Estimates for ideal, clean interfaces

Fm$\bar{3}$m Cu(111) grown on Pm$\bar{3}$m AuZn(110)
functional: ML-predicted r2SCAN+rVV10
interfacial work of separation: 2.96 J/m²